Output of a DFT surrogate for materials that may not exist (not simulated directly).

Ni (001) coating on rock salt-structured NaF (110) | ML-r2SCAN+rVV10 (remark: this method failed a lab check) | W_sep: 0.76 J m⁻²
Tl (0001) coating on Ta-terminated ε-Fe2N-structured Ta2N (10−11) | ML-r2SCAN+rVV10 (remark: this method failed a lab check) | W_sep: 2.44 J m⁻²
Ta (110) coating on scheelite-structured SrMoO4 (112) | ML-r2SCAN+rVV10 (remark: this method failed a lab check) | W_sep: 1.90 J m⁻²
CuZn (110) coating on TiO2 (100) (rutile type) | ML-r2SCAN+rVV10 (remark: this method failed a lab check) | W_sep: 0.62 J m⁻²
Au (111) coating on rock salt-structured BaO (110) | ML-r2SCAN+rVV10 (remark: this method failed a lab check) | W_sep: 0.97 J m⁻²
Zn (0001) coating on rock salt-structured NaF (001) | ML-r2SCAN+rVV10 (remark: this method failed a lab check) | W_sep: 0.31 J m⁻²
CuAu(101) on Al-ended Ta2AlC(0001) (211 MAX structure) | ML-r2SCAN+rVV10 (remark: this method failed a lab check) | W_sep: 3.29 J m⁻²
Pt3Sn (111) coating on rutile-structured MgF2 (110) | ML-r2SCAN+rVV10 (remark: this method failed a lab check) | W_sep: 0.51 J m⁻²
Pd (001) coating on V-terminated A15-structured V3Si (001) | ML-r2SCAN+rVV10 (remark: this method failed a lab check) | W_sep: 4.98 J m⁻²
Cu(001) on Hf-ended SrHfO3(101) (orthorhombic perovskite structure) | ML-r2SCAN+rVV10 (remark: this method failed a lab check) | W_sep: 1.38 J m⁻²
Co(0001) on MoO2(100) (tugarinovite structure) | ML-r2SCAN+rVV10 (remark: this method failed a lab check) | W_sep: 1.93 J m⁻²
Cd (0001) coating on monazite-structured LaPO4 (001) | ML-r2SCAN+rVV10 (remark: this method failed a lab check) | W_sep: 0.45 J m⁻²
W (110) coating on bismite-structured Bi2O3 (010) | ML-r2SCAN+rVV10 (remark: this method failed a lab check) | W_sep: 2.03 J m⁻²
Cu (111) coating on orthorhombic perovskite-structured NaTaO3 (010) | ML-r2SCAN+rVV10 (remark: this method failed a lab check) | W_sep: 0.61 J m⁻²
Na (110) coating on Ga2O3 (100) (β-gallia type) | ML-r2SCAN+rVV10 (remark: this method failed a lab check) | W_sep: 0.73 J m⁻²
Sn (100) coating on CrB-structured YSi (111) | ML-r2SCAN+rVV10 (remark: this method failed a lab check) | W_sep: 1.46 J m⁻²
Rh (111) coating on TaN-terminated ε-Fe2N-structured Ta2N (11−21) | ML-r2SCAN+rVV10 (remark: this method failed a lab check) | W_sep: 5.09 J m⁻²
Rh(111) on La-ended La2SiO5(010) (X1 oxyorthosilicate structure) | ML-r2SCAN+rVV10 (remark: this method failed a lab check) | W_sep: 1.17 J m⁻²
Ce (111) coating on C-terminated tungsten carbide-structured MoC (0001) | ML-r2SCAN+rVV10 (remark: this method failed a lab check) | W_sep: 5.78 J m⁻²
Ir(001) on VB(111) (CrB structure) | ML-r2SCAN+rVV10 (remark: this method failed a lab check) | W_sep: 5.75 J m⁻²
Ni (001) coating on rutile-structured ZnF2 (110) | ML-r2SCAN+rVV10 (remark: this method failed a lab check) | W_sep: 1.00 J m⁻²
Co (0001) coating on ThH2-structured Pt2Si (112) | ML-r2SCAN+rVV10 (remark: this method failed a lab check) | W_sep: 3.60 J m⁻²
Zr(0001) on Mo-ended Mo3Si(110) (A15 structure) | ML-r2SCAN+rVV10 (remark: this method failed a lab check) | W_sep: 4.39 J m⁻²
Sr (111) coating on monazite-structured LaPO4 (001) | ML-r2SCAN+rVV10 (remark: this method failed a lab check) | W_sep: 0.84 J m⁻²